Estimates from a network trained on simulations

Mn$_{15}$Cu$_{3}$Ni$_{5}$Pt$_{9}$ in P-1 | ML-DFT (r2SCAN) | estimated energy gap: 0.0 eV
Ge$_{2}$As$_{2}$Te$_{5}$ (0001) on top of BP (111)B | ML-r²SCAN+rVV10 with HSE06 band edges | barrier height for holes going from the film to the substrate: 0.3 eV
junction between Si$_{0.28125}$Ge$_{0.71875}$ and Si$_{0.875}$Sn$_{0.125}$, pseudomorphic on Si(001) | ML-HSE06 + SOC (remark: this method failed a lab check) | barrier height for holes going from the first layer to the second layer: 0.3 eV
amorphous Ta$_{0.54}$Bi$_{0.46}$O$_{2.04}$ | ML-r²SCAN+rVV10 (remark: a learned potential made the glass) | formation energy: -2.4 eV/atom